crystal  symmetry  system  method  remark  result
Si (100)/Ba₂CaWO₆ (001) interface  -  -  ML-r2SCAN+rVV10 with HSE06 band edges  -  hole barrier from Si into Ba₂CaWO₆ 3.29 eV
HgI₂F₁₂  C2, #5  -  ML-r2SCAN+rVV10  -  hole mass 4.1 mₑ
CdSb-type ZnAs  -  T = 300 K  ML-r2SCAN  -  monoisotopic lattice thermal conductivity 3.4 W/(m·K)
Y₂O₃  Ia-3, #206  Zr at the Y position  ML-r2SCAN with HSE06 band edges  further charges may be stable  charge-state transition level (+/0) referenced to the VBM 4.88 eV
Mg₁₃Mn₁₇O₄₈  P-1, #2  -  ML-r2SCAN+U  without LO-TO splitting  highest-frequency Γ mode without LO–TO splitting 731 cm-1
TiN (001)/Nb₂O₅ (110) stack  -  -  ML-r2SCAN+rVV10  this method failed a lab check  ideal work of separation 1.36 J/m²
amorphous Mg64Al36 oxide  -  -  ML-r2SCAN+rVV10  a learned potential made the glass  mass per unit volume 2.99 g/cm3
monolayer GaSe on Re(0001)  -  -  ML-r2SCAN+rVV10 with HSE06 band edges  this method failed a lab check  n-type Schottky barrier height 0.74 eV
amorphous SiO2/HfO2 with an oxide layer of 75% Ga and 25% Lu  -  -  ML-r2SCAN  a learned potential made the glass; this method failed a lab check; the HfO2 is largely crystalline  change in threshold voltage 0.026 V
MgGeN₂ (100)/Ta₂Te₃ (20-1) stack  -  -  ML-r2SCAN+rVV10  this method failed a lab check  ideal work of separation 0.40 J/m²
Tc₃Pt in contact with Al₂O₃  -  -  ML-r2SCAN  a learned potential made the glass; this method failed a lab check  effective workfunction Φ_eff 4.53 eV
Mn4Ni7Si6  Cmcm  -  ML-r2SCAN  -  plasma frequency ω_p 2.06 eV
Sc₄AgHg(100) surface  I422, #97  -  ML-r2SCAN+rVV10  -  specific surface energy 1.43 J/m²
In₂GeSe(110) surface  I-42d, #122  -  ML-r2SCAN  -  adsorption energy of H₂O calculated with the r²SCAN functional -0.61 eV
1L-ZrS₂/Cr (100) interface  -  -  ML-r2SCAN+rVV10 with HSE06 band edges  this method failed a lab check  n-type Schottky barrier height 0.74 eV
K3BiSc2Se6  C2/m  -  ML-r2SCAN+rVV10  -  electron effective mass m* 1.57 mₑ
K₀.₅Na₀.₅NbO₃/La₀.₅Y₀.₅ScO₃ interface on a (001) Na₀.₅Ag₀.₅NbO₃ substrate  -  -  an ML model of a dielectric-dependent hybrid + SOC  this method failed a lab check  electron barrier from K₀.₅Na₀.₅NbO₃ into La₀.₅Y₀.₅ScO₃ 3.35 eV
Ga  I4₁/amd, #141  dilute Rh solute  ML-r2SCAN  -  enthalpy of dissolution of the solute from its elemental form -1.18 eV
Cs2U2TaNbO12  P-1  (110) surface, from the bulk band edges  ML-HSE06  -  valence band maximum below the vacuum level 6.68 eV
Al₀.₅Ga₀.₅As₀.₉₃₇₅P₀.₀₆₂₅/InAlP (50% In) interface on a (110) AlSb substrate  -  -  ML-HSE06 + SOC  this method failed a lab check  hole barrier from Al₀.₅Ga₀.₅As₀.₉₃₇₅P₀.₀₆₂₅ into In₀.₅Al₀.₅P 0.37 eV
CoAsS (010)/Ba₂CaWO₆ (001) interface  -  -  ML-r2SCAN+rVV10 with HSE06 band edges  -  hole barrier from CoAsS into Ba₂CaWO₆ 1.35 eV
amorphous Ga₀.₁Si₀.₀₈Te₀.₄₅Se₀.₃₇  -  -  an ML model of a learned potential  -  density (d) 4.79 g/cm3
P3121 Se(10-10) on C2221 BaNb2O6(021)  -  -  ML-r2SCAN+rVV10  this method failed a lab check  ideal work of separation 0.30 J/m²
Sr₆NiPd  P-31c, #163  -  ML-r2SCAN  -  room-temperature resistivity 46.3 micro-ohm cm
La₃Mg₆Sc₂Sn(110) surface  Amm2, #38  -  ML-r2SCAN  -  specific surface energy 0.90 J/m²
amorphous Fe70B12Zr13Mo5  -  -  ML-r2SCAN  a learned potential made the glass  mass per unit volume 7.45 g/cm3
Ni₉InGe₂  P4/mmm, #123  -  ML-r2SCAN  -  shear modulus μ 90 GPa
Zn8Te6SeS  C2/c  interstitial P, in the growth that favours it most  ML-r2SCAN with HSE06 band edges  further charges may be stable  ΔH_f (E_F = E_VBM + E_g/2) 2.30 eV
Hg2In2Se3  R-3m  -  ML-r2SCAN+rVV10  -  ΔH_f -0.38 eV per atom
TaAl₂AgTe₂S₃  P-1, #2  -  ML-r2SCANh  -  estimated bandgap energy 0.82 eV
Al₁₈MnMo₅O₃₆  P-3, #147  -  ML-r2SCAN+U  -  ΔH_f -3.01 eV per atom
RhTe₂/AlN (10-10) metal-semiconductor junction  -  -  ML-r2SCAN  -  specific interfacial energy 2.17 J/m²